Calculated results with some random noise added

With approximate HSE06, we obtain for In on Hf's site next to Si on Hf's site in m-HfO2 (remark: the host may rearrange around In_Hf–Si_Hf(+1)) a +1/0 ionization level above the VBM of 0.52 eV.
With approximate HSE06, we obtain for Be on the Al sublattice adjacent to Zr occupying one Al site in wurtzite AlN a ε(+1/0) referenced to the valence band edge of 1.11 eV.
Calculations on a V_Si vacancy in β-Si3N4 (P63/m) with approximate HSE06 (remark: v_Si can rearrange into a lower defect) yield a transition level above valence band (0/-1) of 0.68 eV.